{"compound": "rhombohedral Sr₃P₂O₈(0001) on cubic Rb₃AuO(110)", "method": "ML-r2SCAN+rVV10", "remark": "this method failed a lab check", "work of separation [J/m²]": 0.9}
{"compound": "NdSb₂O₄Br", "space_group": "P2₁, monoclinic", "system": "at 300 K", "method": "ML-r²SCAN", "isotopically pure lattice thermal conductivity [W/(m K)]": 2.3}
{"compound": "amorphous Bi42Pb34Zn24 oxide", "method": "ML-r2SCAN with HSE06's shift", "remark": "a learned potential made the glass; this method failed a lab check", "predicted Tauc gap [eV]": 2.9}
{"compound": "MgNiSn", "space_group": "P4/nmm, tetragonal", "method": "ML-PBEsol+SOC", "phonon-limited resistivity at 300 K [μΩ cm]": 15}
{"compound": "β-In₀.₅Ga₁.₅O₃/β-Al₀.₅Ga₁.₅O₃ heterojunction on a (001) β-AlGaO₃ substrate", "method": "an ML model of a dielectric-dependent hybrid+SOC", "remark": "this method failed a lab check", "electron barrier from the first layer into the second [eV]": 0.9}
{"compound": "BaTi₀.₇₅Ge₀.₂₅O₃/SrSnO₃ heterojunction on a (001) SrHfO₃ substrate", "method": "an ML model of a dielectric-dependent hybrid+SOC", "remark": "this method failed a lab check", "electron barrier from the first layer into the second [eV]": 0.1}
{"compound": "ZrRuSi", "space_group": "Pnma, orthorhombic", "system": "(001) surface plane", "method": "ML-r²SCAN", "adsorption energy of H by r2SCAN [eV]": -0.9}
{"compound": "MgTe/InAs₀.₆₈₇₅P₀.₃₁₂₅ heterojunction on a (110) InP substrate", "method": "ML-HSE06+SOC", "remark": "this method failed a lab check", "electron barrier from the first layer into the second [eV]": -1.1}